1. cubic ZrO₂ (110) covered by Ba₂ZnAs₂ (010): ML-r2SCAN+rVV10 (remark: this method failed a lab check) ideal work of separation (W_sep) 0.96 J/m^2
2. amorphous As11Ge3Se71Te15: ML-HSE06 (remark: a learned potential made the glass) estimated electronic band gap ignoring tail states 1.84 eV